# ML estimates

crystal & method & n-type barrier height [eV] \\
\hline
Cr(110) on Li2CO3(001) (zabuyelite structure) & ML-r2SCAN+rVV10 with HSE06 band edges & 3.2 \\
Cd(0001) on top of orthorhombic perovskite-structured NaTaO$_3$(001) & ML-r2SCAN+rVV10 with HSE06 band edges & 0.1 \\
Cr(110) on top of β-YF3-structured YF$_3$(001) & ML-r2SCAN+rVV10 with HSE06 band edges & 3.6 \\
Cu(111) on Si-ended La2SiO5(010) (X1 oxyorthosilicate structure) & ML-r2SCAN+rVV10 with HSE06 band edges & 2.3 \\